A machine-learned model estimated all of the following values to approximate the stated functional; they are not calculations or measurements. Some random noise has been added.

For an interface holding 3.9 Mn atoms per square nanometre between Co(0001) and fluorite-type CaF2(111) (remark: not checked against measurements), we find the ML-predicted r2SCAN work of separation after relaxation to be about 0.8 J/m².
Next is Mo(110) on B-ended aluminium diboride-type TiB2(0001) with H at a coverage of 0.39 ML where the two meet (remark: this method has passed no lab check, and failed one on pairs that react), where ML-predicted r2SCAN+rVV10 puts the relaxed film-substrate work of separation at 5.2 J/m2.
The ML-predicted HSE06 data give the binding energy for SiGe containing an extra F atom between lattice sites and Au substituting for Ge as nearest neighbours (remark: all defects neutral) as about 0.9 eV.
The ML-predicted r2SCAN prediction for the relaxed separation energy per unit area of the Cr(110)/PbWO4(101) (scheelite structure) junction incorporating 3/4 ML of C (remark: not checked against measurements) is 0.13 J/m2.
This section concerns Sb substituting for Si adjacent to the Br_C substitutional defect in 3C-SiC, whose defect-pair binding energy (all species neutral, positive for attraction) in ML-predicted HSE06 is -0.12 eV.
This section concerns the vacancy-dopant cluster In2C2V in Ge (Fd-3m), whose overall cluster binding energy (all species neutral, positive when more stable than the fully separated parts) in ML-predicted HSE06 is 2.1 eV.
When the nearest-neighbour pair of the Ga vacancy and a single Ru interstitial in zinc-blende GaAs is treated with ML-predicted HSE06, the pairing energy (isolated neutral defects minus neutral pair, positive if bound) is 3.7 eV.
The ML-predicted r2SCAN data give the bulk-to-interface transfer energy (dopant energy at the best interface site minus that in the semiconductor) for one Pd atom in an interstitial position at the interface of amorphous Ta0.9Nb0.1O2.5 on Si(001) (remark: an idealized interface; a learned potential made the glass) as about -0.4 eV.
For the interfacial segregation energy (energy at the preferred interface site, taking the semiconductor interior as zero) for a substitutional S atom where Pt meets Si(001) (remark: an idealized interface), the ML-predicted r2SCAN value is about -1.96 eV.
Using ML-predicted HSE06, we find that the defect-pair binding energy (all species neutral, positive for attraction) for GaSb containing a single vanadium interstitial and an extra Cu atom between lattice sites as nearest neighbours is about 1.0 eV.
The ML-predicted r2SCAN functional places the relaxed separation energy per unit area for an interface holding 4.5e14 Cl atoms per square centimetre between W(110) and S-ended 211 MAX-type Ti2SC(0001) (remark: not checked against measurements) at about 0.2 J/m2.
When a film of Mo(110) on Ti-ended aluminium diboride-type TiB2(0001) with 3/4 ML of B at the interface (remark: this method has passed no lab check, and failed one on pairs that react) is treated with ML-predicted r2SCAN+rVV10, the separation energy per unit area (after relaxation, impurity kept on the side that minimizes the energy) is 5.7 J/m².
The binding energy (cost of moving the two defects far apart, all species neutral) for the defect formed when the Al vacancy captures interstitial Cl in LaAlO3 (R-3c), according to ML-predicted HSE06, is about 4.4 eV.
Note that the ML-predicted r2SCAN interface segregation energy (lowest-energy interface site minus semiconductor bulk site) for an extra Cl atom between lattice sites at the interface that Ge(001) forms with amorphous Tm0.9Zn0.1O1.45 (remark: an idealized interface; a learned potential made the glass) is -1.14 eV.
Result for the Co_Mg substitutional defect and Ti substituting for Mg on neighbouring sites in MgO, ML-predicted HSE06 level, defect-pair binding energy (all species neutral, positive for attraction): about 2.0 eV.
The ML-predicted HSE06 prediction for the interstitial binding energy (relative to the existing neutral cluster and a distant neutral interstitial, positive if bound) of one Al atom in an interstitial position bound to a vacant site bordered by three Te in substitutional positions in Ge (Fd-3m) is 1.2 eV.
With the ML-predicted r2SCAN functional, the relaxed separation work (lower of the values for leaving the impurity on the film or on the substrate) for Au(111)/Pt-ended PtCoO2(0001) (delafossite structure) with H at 6.3 atoms per nm² between film and substrate (remark: not checked against measurements) works out to 1.3 J/m2.
